In place of calculations or measurements, all entries below give a machine-learned model's estimate of what the named method would yield. Some random noise has been added.

Checked the estimated r2SCAN segregation energy (minimum dopant energy over interface sites minus its energy within the semiconductor) for an extra H atom between lattice sites located at the Si(110)/GdSi2 boundary (remark: an idealized interface) and got -1.50 eV.
Going by estimated r2SCAN+rVV10, the work of separation (relaxed, with the impurity staying on whichever surface gives the lower energy) for Cu(001) deposited over 0.12 ML of S on V-ended 211 MAX-type V2AlC(0001) (remark: this method has passed no lab check, and failed one on pairs that react) should be 3.1 J/m2.
In this work, the interstitial-to-cluster binding energy for one H atom in an interstitial position bound to the dopant-decorated vacancy C2V in germanium (remark: all defects neutral) at the estimated HSE06 level is 3.1 eV.
With the estimated HSE06 functional, the sequential binding energy (energy with which the preformed neutral cluster holds one further neutral interstitial) for interstitial Fe bound to a vacancy with one N on neighbouring lattice sites in Ge works out to 3.84 eV.
Modelling an extra Pd atom between lattice sites with Sc substituting for Ge as its nearest neighbour in SiGe, ordered as zinc blende (the real alloy is random) with estimated HSE06, one finds that the pairing energy (isolated neutral defects minus neutral pair, positive if bound) is 2.87 eV.
